These calculated values have been blurred a little, so none is exact.

Q: What is the approximate r2SCAN+rVV10 with HSE06 band edges hole barrier from the lower sheet into the upper for monolayer WSi2N4 stacked on monolayer phosphorene (remark: this method failed a lab check: barrier for holes)? A: 0.2 eV.
Evaluating the metastable transition level above valence band (-2/-3) for Sr_Hf-Sc_Hf in ZrHfO4 (Pc, compositionally ordered alloy) with approximate r²SCAN gives about 1.2 eV.
Q: What is the approximate r²SCAN metastable transition level above valence band (0/-1) for Sc_Hf-N_O in ferroelectric orthorhombic HfO2? A: about 1.66 eV.
Approximate HSE06 puts the binding energy (positive if they attract) (Fermi level at the valence band's top) for Be on Ga's site next to Sn on In's site in CuAu-I ordered InGaAs2 (P-4m2, an ordered alloy) (remark: Be_Ga–Sn_In(0) can rearrange into a lower defect) at about 0.4 eV.
Method: approximate r2SCAN+rVV10 with HSE06 band edges; property: electron barrier from the lower sheet into the upper; structure: ZrNI on HfS2; value: about 0.61 eV.
If you need the binding energy (positive if they attract) (between neutral defects) for a vacancy of W next to interstitial H in 2H-WS2 (P63/mmc), approximate HSE06 gives 2.12 eV.
Q: What is the approximate HSE06 migration barrier (within the (0 0 1) plane) for interstitial iron (Fe_i) diffusion in SiC (P63mc, 4H, neutral charge state, unpaired electrons: 2)? A: about 2.17 eV.
Q: What is the approximate r2SCAN (Ansatz, on a learned potential's structure, mesh ang: 45) segregation energy per defect for a Σ5(210) grain boundary in Cu, second form, with C in hole 2 and O for its roomy atom? A: -0.8 eV.
Question: For Al migration by the interstitial mechanism in HfO2 (Pca21, polar orthorhombic, charge +1), what is the migration barrier (along [0 0 1]) in approximate r²SCAN? Answer: 2.2 eV.
With the approximate HSE06 functional, the binding energy (positive if they attract) (between neutral defects) for H_i-Te_P in GaP works out to about 2.34 eV.
Note on Ti_Hf-Sr_Hf in ferroelectric orthorhombic HfO2: transition level above valence band (-2/-3) with approximate PBE0 is about 4.12 eV.
